Machine-learning estimates, not calculations

surrogate r2SCAN+rVV10 run on P63mc CdSe(11-20) on Fd-3m C(110) finished: work of separation = 1.21 J/m²
surrogate r2SCAN+rVV10 run on Ba3P14(010) with a Ta2Se3(10-1) overlayer (remark: this method failed a lab check: work of separation) finished: work of separation = 0.57 J/m²
surrogate r2SCAN+rVV10 run on I4/mmm OsAl2(101) on R-3m KErTe2(0001) finished: work of separation = 0.34 J/m²
surrogate r2SCAN+rVV10 run on TiGe2(111) with a Th(111) overlayer finished: work of separation = 2.78 J/m²
surrogate r2SCAN+rVV10 run on Hf2S(0001) with a TiSi2(111) [Fddd] overlayer finished: work of separation = 3.75 J/m²
surrogate r2SCAN+rVV10 run on NbSi2(0001) with a VTc(111) overlayer finished: work of separation = 4.52 J/m²
surrogate r2SCAN+rVV10 run on SrRuO3(010) with a Tc(10-10) overlayer finished: work of separation = 3.98 J/m²
surrogate r2SCAN+rVV10 run on PbS(100) with an orthorhombic BaTiO3(100) overlayer finished: work of separation = 1.45 J/m²
surrogate r2SCAN+rVV10 run on Fm-3m Pt(100) on Fd-3m LaRu2(100) finished: work of separation = 4.6 J/m²
surrogate r2SCAN+rVV10 run on RuTe2(100) with a BaO(100) overlayer finished: work of separation = 0.42 J/m²
surrogate r2SCAN+rVV10 run on LiI(110) with an AgScSe2(10-10) overlayer finished: work of separation = 0.41 J/m²
surrogate r2SCAN+rVV10 run on PrMg2(110) with a LaMg(100) overlayer finished: work of separation = 1.59 J/m²
surrogate r2SCAN+rVV10 run on ZrCl2(0001) with a tetragonal GeO2(110) overlayer finished: work of separation = 0.39 J/m²
surrogate r2SCAN+rVV10 run on Cu(001) bonded to HfC(001) (remark: this method has passed no lab check, and failed one on pairs that react) finished: work of separation = 2.49 J/m²
surrogate r2SCAN+rVV10 run on Mg2Si(110) with a MgB2(10-11) overlayer (remark: this method failed a lab check: work of separation) finished: work of separation = 1.87 J/m²
surrogate r2SCAN+rVV10 run on C2/m Nb2Se(100) on Pnma Ca3AsN(100) (remark: this method failed a lab check: work of separation) finished: work of separation = 1.13 J/m²
surrogate r2SCAN+rVV10 run on hexagonal BN(0001) with a V3Ge(111) overlayer (remark: this method failed a lab check: work of separation) finished: work of separation = 0.99 J/m²
surrogate r2SCAN+rVV10 run on ZrH2(101) with a Mo2N(101) overlayer finished: work of separation = 3.06 J/m²
surrogate r2SCAN+rVV10 run on Ni2Si(001) with a TiAl3(112) overlayer finished: work of separation = 3.54 J/m²
surrogate r2SCAN+rVV10 run on R-3c Ti2O3(0001) on P-3m1 Nd2O3(0001) (remark: this method failed a lab check: work of separation) finished: work of separation = 1.69 J/m²
surrogate r2SCAN+rVV10 run on MnAs(10-11) with a Cu(111) overlayer finished: work of separation = 2.19 J/m²
surrogate r2SCAN+rVV10 run on Ge(100) with a Mo2GaC(0001) overlayer (remark: this method failed a lab check: work of separation) finished: work of separation = 3.18 J/m²
surrogate r2SCAN+rVV10 run on P63/mmc Ti2AlN(0001) on R-3m Ba3As2O8(0001) (remark: this method failed a lab check: work of separation) finished: work of separation = 0.55 J/m²
surrogate r2SCAN+rVV10 run on Pm-3n V3Ge(110) on C2/m In2Si2O7(110) (remark: this method failed a lab check: work of separation) finished: work of separation = 2.96 J/m²